Ni$_{14}$Sb$_3$As$_8$ (space group Cmc2$_1$, #36) was studied in ML-r2SCAN, where its mean linear CTE at 300 K equals 12 ppm/K.
CoS (space group R$\bar{3}$, #148) was studied in ML-r2SCAN, quasi-harmonic to first order, where its r²SCAN orientation-averaged coefficient of linear thermal expansion at 300 K equals 9 ppm/K.
Co$_4$Fe$_5$Ge (space group Cmmm, #65) was studied in ML-r2SCAN, where its mean linear CTE at 300 K equals 9 ppm/K.
Within ML-r2SCAN, Eu$_2$Si$_6$NiAu (space group P$\bar{3}$m1, #164) is found to have a mean linear CTE at 300 K of 11 ppm/K.
Within ML-r2SCAN, quasi-harmonic to first order, FeVAl$_4$Hf$_{12}$ (space group P$\bar{6}$2m, #189) is found to have a r²SCAN orientation-averaged coefficient of linear thermal expansion at 300 K of 8 ppm/K.
Mn26PPt8N2 (space group P-1) was studied in ML-r2SCAN, where its mean linear CTE at 300 K equals 12 ppm/K.
Within ML-r2SCAN, MoAlBa (space group P$\bar{6}$m2, #187) is found to have a mean linear CTE at 300 K of 12 ppm/K.
Within ML-r2SCAN, BaCu2Ge2 (space group I4/mmm) is found to have a mean linear CTE at 300 K of 18 ppm/K.
Within ML-r2SCAN, quasi-harmonic to first order, TlPd$_2$Mg (space group Fm$\bar{3}$m, #225) is found to have a r²SCAN orientation-averaged coefficient of linear thermal expansion at 300 K of 21 ppm/K.
Zr$_5$HfN$_3$ (space group P$\bar{3}$, #147) was studied in ML-r2SCAN, quasi-harmonic to first order, where its r²SCAN orientation-averaged coefficient of linear thermal expansion at 300 K equals 6 ppm/K.
Within ML-r2SCAN, quasi-harmonic to first order, NiPdPr$_4$ (space group Pmc2$_1$, #26) is found to have a r²SCAN orientation-averaged coefficient of linear thermal expansion at 300 K of 11 ppm/K.
Within ML-r2SCAN, quasi-harmonic to first order, Li2Hf7Al2N6 (space group I41/amd) is found to have a r²SCAN orientation-averaged coefficient of linear thermal expansion at 300 K of 7 ppm/K.
Within ML-r2SCAN, quasi-harmonic to first order, BeGaAlO4 (space group I-4) is found to have a r²SCAN orientation-averaged coefficient of linear thermal expansion at 300 K of 3 ppm/K.
TiGe (space group Cmcm, #63) was studied in ML-r2SCAN, quasi-harmonic to first order, where its r²SCAN orientation-averaged coefficient of linear thermal expansion at 300 K equals 11 ppm/K.
Within ML-r2SCAN+rVV10, Ga$_2$SbP (space group Cm, #8) is found to have a mean linear CTE at 300 K of 6 ppm/K.
Within ML-r2SCAN, quasi-harmonic to first order, Ti$_{12}$ScY$_2$N$_{12}$ (space group P$\bar{6}$2c, #190) is found to have a r²SCAN orientation-averaged coefficient of linear thermal expansion at 300 K of 7 ppm/K.
GaTiO2(AsO4) (space group P-1) was studied in ML-r2SCAN+rVV10, quasi-harmonic to first order, where its r²SCAN orientation-averaged coefficient of linear thermal expansion at 300 K equals 7 ppm/K.
Within ML-r2SCAN, quasi-harmonic to first order, Ga$_{24}$Zn$_{20}$Mn$_3$Mg (space group P4/nmm, #129) is found to have a r²SCAN orientation-averaged coefficient of linear thermal expansion at 300 K of 22 ppm/K.
Rh$_7$Co (space group P$\bar{6}$m2, #187) was studied in ML-r2SCAN, where its mean linear CTE at 300 K equals 9 ppm/K.
TiCaO$_3$ (space group I4/mcm, #140) was studied in ML-r2SCAN, where its mean linear CTE at 300 K equals 12 ppm/K.
Within ML-r2SCAN, Ga$_7$BN$_8$ (space group Cm, #8) is found to have a mean linear CTE at 300 K of 4 ppm/K.
IrNiYGe$_2$ (space group I$\bar{4}$m2, #119) was studied in ML-r2SCAN, quasi-harmonic to first order, where its r²SCAN orientation-averaged coefficient of linear thermal expansion at 300 K equals 10 ppm/K.
Nb$_2$Ca$_4$O$_9$ (space group P$\bar{1}$, #2) was studied in ML-r2SCAN, quasi-harmonic to first order, where its r²SCAN orientation-averaged coefficient of linear thermal expansion at 300 K equals 9 ppm/K.
Within ML-r2SCAN, quasi-harmonic to first order, Hf$_2$B$_2$C (space group R$\bar{3}$m, #166) is found to have a r²SCAN orientation-averaged coefficient of linear thermal expansion at 300 K of 5 ppm/K.
Au$_2$PtSn$_2$Sr (space group P6$_3$/mmc, #194) was studied in ML-r2SCAN, quasi-harmonic to first order, where its r²SCAN orientation-averaged coefficient of linear thermal expansion at 300 K equals 16 ppm/K.
Within ML-r2SCAN, Cr$_2$Ca$_2$O$_7$ (space group Fd$\bar{3}$m, #227) is found to have a mean linear CTE at 300 K of 13 ppm/K.
Within ML-r2SCAN, Nb3Si4 (space group Immm) is found to have a mean linear CTE at 300 K of 7 ppm/K.
VRbN$_2$ (space group Fd$\bar{3}$m, #227) was studied in ML-r2SCAN, quasi-harmonic to first order, where its r²SCAN orientation-averaged coefficient of linear thermal expansion at 300 K equals 3 ppm/K.
Y3LiS5 (space group Cmcm) was studied in ML-r2SCAN, quasi-harmonic to first order, where its r²SCAN orientation-averaged coefficient of linear thermal expansion at 300 K equals 13 ppm/K.
Within ML-r2SCAN, quasi-harmonic to first order, TlBaO3 (space group Pmc21) is found to have a r²SCAN orientation-averaged coefficient of linear thermal expansion at 300 K of 16 ppm/K.
Within ML-r2SCAN, quasi-harmonic to first order, GaFe$_5$P$_2$ (space group I4/mmm, #139) is found to have a r²SCAN orientation-averaged coefficient of linear thermal expansion at 300 K of 13 ppm/K.
Within ML-r2SCAN, quasi-harmonic to first order, Rh$_9$Co$_4$ (space group P$\bar{6}$2m, #189) is found to have a r²SCAN orientation-averaged coefficient of linear thermal expansion at 300 K of 10 ppm/K.